Compound & Space group & Theory & Reflectivity (633 nm) [%] \\
\hline
Y$_2$RuGa & P4/mmm, #123 & ML-r2SCAN & 53.1 \\
CaY2Ag9 & Pbam & ML-r2SCAN & 70.7 \\
ScMgNbGa & P4mm, #99 & ML-r2SCAN & 56.1 \\
LaRuSb$_2$ & P4/nmm, #129 & ML-r2SCAN & 51.5 \\
YbPdZn$_2$ & Cmcm, #63 & ML-r2SCAN & 70.2 \\
ScMn$_6$Si$_2$Ir$_4$Se$_2$ & R3m, #160 & ML-r2SCAN & 46.1 \\
Sr$_2$Mg$_5$Al$_3$ & P2$_1$2$_1$2$_1$, #19 & ML-r2SCAN & 67.3 \\
La$_6$ZnAg$_2$ & C2/m, #12 & ML-r2SCAN & 66.2 \\
Ba3Au2Ge2 & Immm & ML-r2SCAN & 42.7 \\
Y$_5$Zn$_3$ & Cmmm, #65 & ML-r2SCAN & 51.7 \\
SrNiP2 & Cmcm & ML-r2SCAN & 48.4 \\
Ba$_3$La$_3$Ag$_2$Pt$_2$ & C2/m, #12 & ML-r2SCAN & 58.6 \\
Ca$_4$RuSn & C2/c, #15 & ML-r2SCAN & 50.6 \\
HfTe2Nb2 & R-3m & ML-r2SCAN & 46.0 \\
La$_2$RuPt$_3$P$_4$ & P$\bar{4}$m2, #115 & ML-r2SCAN & 46.5 \\
PtPd$_6$Au$_5$ & Immm, #71 & ML-r2SCAN & 66.2 \\
Sr$_5$YMgIn$_3$Ge & P$\bar{6}$, #174 & ML-r2SCAN & 55.7 \\
Ti$_5$Au$_4$Pt & P4/mmm, #123 & ML-r2SCAN & 53.4 \\
ZrPt$_4$Zn$_2$In & P4/mmm, #123 & ML-r2SCAN & 51.2 \\
Ca2LuZrAl & P-62m & ML-r2SCAN & 58.2 \\
TiMnNi2Pt2Al2 & P-4m2 & ML-r2SCAN & 48.4 \\
Zr5Ag & Cmmm & ML-r2SCAN & 62.4 \\
Sc$_3$Ru$_2$PtGa$_3$ & P$\bar{6}$2m, #189 & ML-r2SCAN & 48.4 \\
CoAg$_3$Sb$_3$Se$_6$S$_2$ & R$\bar{3}$m, #166 & ML-r2SCAN & 41.8 \\
LiCuAl2 & Fm-3m & ML-r2SCAN & 67.2 \\
LaGaIn & P3m1 & ML-r2SCAN & 46.6 \\
AlZn3Cr4 & P4/mmm & ML-r2SCAN & 50.9 \\
YZr$_2$InN & P4/mmm, #123 & ML-r2SCAN & 48.2 \\
Ta$_2$AuSn & P4/mmm, #123 & ML-r2SCAN & 52.1 \\
NiRhAuGa & F-43m & ML-r2SCAN & 55.6 \\
Pt$_5$Ru$_4$Ga & P4/mmm, #123 & ML-r2SCAN & 74.2 \\
Sc$_3$Mg$_3$PAl$_2$ & P$\bar{6}$2m, #189 & ML-r2SCAN & 58.3 \\